compound & space group & method & best-axis ρλ [×10⁻¹⁶ Ω m²] \\
\hline
VTi$_{4}$Zn & C2/m & ML-r²SCAN & 17.4 \\
Ba4Ag3Ni & Pmm2 & ML-r²SCAN & 18.8 \\
SrAu$_{2}$SnAl & I$\bar{4}$m2 & ML-r²SCAN & 11.6 \\
La$_{10}$V$_{6}$B$_{3}$Mo$_{3}$Pb$_{6}$ & Cmcm & ML-r²SCAN & 32.2 \\
Sr$_{6}$Co$_{2}$Zn & C222 & ML-r²SCAN & 49.9 \\
NbIr3Al2 & P4/mmm & ML-r²SCAN & 11.8 \\
Ti$_{5}$Pd$_{6}$Cu & Immm & ML-r²SCAN & 15.0 \\
Pd3CuSb & P21/m & ML-r²SCAN & 10.7 \\
Hf$_{3}$MnRu$_{2}$ & P4/mmm & ML-r²SCAN & 16.7 \\
Sc$_{8}$Co$_{2}$Cu$_{7}$W & R$\bar{3}$m & ML-r²SCAN & 15.3 \\
Y$_{5}$Se$_{6}$ & C2/m & ML-r²SCAN & 18.1 \\
Mg$_{10}$Fe$_{8}$IrRh & P4/mmm & ML-r²SCAN & 14.7 \\
TiLa$_{2}$Au$_{2}$ & C2/m & ML-r²SCAN & 20.9 \\
IrMg5 & I4/mcm & ML-r²SCAN & 15.4 \\
BaSr$_{5}$Ag & R3m & ML-r²SCAN & 49.6 \\
SrCrRuP$_{2}$ & I$\bar{4}$m2 & ML-r²SCAN & 17.8 \\